# Estimates from a network trained on simulations for known or invented materials (not first-principles results)

When Fm-3m Al(110) on P-31m BaSb2O6(11-20) is calculated with ML-r²SCAN+rVV10 (remark: this method failed a lab check), the work of separation (WoS) is 2.70 J/m². When F-43m LiZnN(110) on P42/nmc HfO2(101) is calculated with ML-r²SCAN+rVV10 (remark: this method failed a lab check), the work of separation (WoS) is 1.82 J/m². We ran ML-r²SCAN+rVV10 on Al (111)/CuS$_{2}$ (100) (remark: this method failed a lab check) and found that its work of separation (WoS) is 1.62 J/m². When R-3m As(0001) on C2/m TaAs2(20-1) is calculated with ML-r²SCAN+rVV10 (remark: this method failed a lab check), the work of separation (WoS) is 0.76 J/m². When CeO$_{2}$ (111)/Ir$_{3}$Si (001) is calculated with ML-r²SCAN+rVV10 (remark: this method failed a lab check), the work of separation (WoS) is 2.24 J/m². When Na (100)/Cu$_{3}$VS$_{4}$ (110) is calculated with ML-r²SCAN+rVV10 (remark: this method failed a lab check), the work of separation (WoS) is 1.11 J/m². We ran ML-r²SCAN+rVV10 on Ta$_{2}$Se$_{3}$ (10-1)/GeS (100) (remark: this method failed a lab check) and found that its work of separation (WoS) is 0.34 J/m². When MoP (0001)/TmIn$_{3}$ (100), lattice match 4 is calculated with ML-r²SCAN+rVV10 (remark: this method failed a lab check), the work of separation (WoS) is 3.41 J/m². We ran ML-r²SCAN+rVV10 on Ia-3 Dy2O3(110) on Pnma YScO3(100) (remark: this method failed a lab check) and found that its work of separation (WoS) is 1.79 J/m². We ran ML-r²SCAN+rVV10 on CaZrO$_{3}$ (010)/La$_{4}$Ti$_{3}$O$_{12}$ (10-14) (remark: this method failed a lab check) and found that its work of separation (WoS) is 1.84 J/m². We ran ML-r²SCAN+rVV10 on P63mc CdS(11-20) on P42/nmc Zn3P2(001) (remark: this method failed a lab check) and found that its work of separation (WoS) is 0.80 J/m². When I4/mmm Sr2ZnN2(001) on Fm-3m TiC(100) is calculated with ML-r²SCAN+rVV10 (remark: this method failed a lab check), the work of separation (WoS) is 1.20 J/m².